Rough figures, taken from calculations and perturbed at random

hexagonal GaN, Fe_Ga-Be_i pair; approximate HSE06; binding energy (positive if they attract) (Fe_Ga(-1) + Be_i(+2) + e⁻ → Fe_Ga–Be_i(0)) 1.63 eV